README: all listed values are machine-learned estimates of what the stated method would give and should not be cited as calculations or measurements. Some random noise has been added.

ML-estimated r2SCAN predicts the segregation energy (best interface site versus semiconductor bulk, negative values favour pile-up) for an extra Na atom between lattice sites at the LaC2 (relaxed from COD 4124622)/Si(001) interface (remark: an idealized interface) to be -0.2 eV.
In the case of Sc at an interstitial site at the interface of Si(111) with an overlayer of CaAl2 (remark: an idealized interface), the interface segregation energy (referenced to the dopant inside the semiconductor, negative if the best interface site attracts it) from ML-estimated r2SCAN is -0.6 eV.
The short answer is that the ML-estimated r2SCAN best-site segregation energy for a single Ta interstitial placed at the Rh2Sb-on-Si(001) interface (remark: an idealized interface) is -2.6 eV.
Note on substitutional In at the interface of Gd3Si5 on SiGe(001) (remark: an idealized interface): bulk-to-interface transfer energy (dopant energy at the best interface site minus that in the semiconductor) with ML-estimated r2SCAN is about -0.76 eV.
For Zn occupying one Si site located at the SiGe(001)/Ga (α-gallium) boundary (remark: an idealized interface), the ML-estimated r2SCAN segregation energy (negative when the best interface site is more stable than a site inside the semiconductor) is about -0.7 eV.
Using ML-estimated r2SCAN, we find that the segregation energy per dopant atom for a single In atom replacing Si located at the Si(001)/Y5Ge3 boundary (remark: an idealized interface) is -1.8 eV.
The ML-estimated r2SCAN segregation energy (final minus initial energy as the dopant leaves the semiconductor interior for the best interface site) for the Co interstitial at the interface that Ge(001) forms with PdSi (remark: an idealized interface) is about -2.6 eV.
